Compound	Space group	Method	Result
monoclinic LiGeSeS	P21, no. 4	ML-r2SCAN and HSE06	C11 53 GPa
trigonal Tl2Se	P-3m1, no. 164	ML-r2SCAN+rVV10	mass per unit volume 8.62 g cm⁻³